Estimated by a model fitted to DFT

Q: What does ML-HSE06 give for the C-Sc pair (C_Zr–Sc_Zr) in monoclinic ZrO2 (remark: shallow levels aren't counted)?
A: The (+/2+) double donor level above the valence band is 0.61 eV.

Task: estimate the ML-estimated HSE06 result for the Cl-Cl pair (Cl_C–Cl_C) in 4H-SiC (remark: shallow levels aren't counted).
Answer: (4+/6+) transition level below the conduction band 2.54 eV